{"compound": "CaWO₄(112) on a cubic BN(110) substrate", "method": "ML-r2SCAN+rVV10", "remark": "this method failed a lab check", "work of separation [J/m²]": 0.95}
{"compound": "Ti₂GaC(0001) on a Sb₂Te₂Se(0001) substrate", "method": "ML-r2SCAN+rVV10", "remark": "this method failed a lab check", "work of separation [J/m²]": 2.46}
{"compound": "NiTe₂(0001) on a NbIr(110) substrate", "method": "ML-r2SCAN+rVV10", "remark": "this method failed a lab check", "work of separation [J/m²]": 2.42}
{"compound": "Ta₃B₂(100) on a RuGa₂(001) substrate, fit 2", "method": "ML-r2SCAN+rVV10", "remark": "this method failed a lab check", "work of separation [J/m²]": 4.27}
{"compound": "Cu₂CdSiTe₄(001) on a CoSn₂(101) substrate", "method": "ML-r2SCAN+rVV10", "remark": "this method failed a lab check", "work of separation [J/m²]": 0.80}
{"compound": "R-3m NaYS2(0001) on F-43m InP(110), fit 2", "method": "ML-r2SCAN+rVV10", "remark": "this method failed a lab check", "work of separation [J/m²]": 0.32}
{"compound": "BaZrO₃(110) on a ScGe₂(010) substrate, fit 2", "method": "ML-r2SCAN+rVV10", "remark": "this method failed a lab check", "work of separation [J/m²]": 1.68}
{"compound": "P4/nmm ThOSe(001) on P42/ncm AuBr(001), fit 2", "method": "ML-r2SCAN+rVV10", "remark": "this method failed a lab check", "work of separation [J/m²]": 0.21}